Estimated by a model fitted to DFT

{"compound": "corundum (aluminium oxide)", "system": "Na–C complex (Na_Al–C_O)", "method": "estimated HSE06", "remark": "shallow levels aren't counted", "transition level above valence band (+3/+2) [eV]": 1.91}
{"compound": "low quartz (silicon dioxide)", "system": "Na–vacancy complex (Naᵢ–V_O)", "method": "estimated HSE06", "remark": "shallow levels aren't counted", "transition level above valence band (+1/0) [eV]": 6.03}
{"compound": "w-aluminium nitride", "system": "Zn–Zn complex (Zn_Al–Zn_Al)", "method": "ML-predicted HSE06", "remark": "shallow levels aren't counted", "transition level above valence band (-1/-2) [eV]": 1.76}
{"compound": "monoclinic hafnium dioxide", "space_group": "P2₁/c", "system": "vacancy–Mn complex (V_O–Mn_Hf)", "method": "ML-estimated HSE06", "remark": "shallow levels aren't counted", "transition level above valence band (+1/0) [eV]": 2.19}